A fitted model's guesses for possibly hypothetical materials (not calculations):

We ran ML-DFT-HSE06 on FeTa2Cl12 in Pm and found that its electronic contribution to the dielectric constant is 3.40. We ran ML-DFT-HSE06 on Ge_As in Ti2Ir2BiAs in Pm (remark: further charges may be stable) and found that its (0/+1) defect level above the top of the valence band is 0.01 eV. We ran ML-r2SCAN+rVV10 on CoAl2Se4 in Fd-3m and found that its m_h* is 0.88 m₀. When Ca3Mo2N6 in Imm2 is calculated with ML-DFT-r2SCAN (remark: without LO-TO splitting), the maximum zone-center phonon frequency (no LO-TO splitting) is 939 cm⁻¹.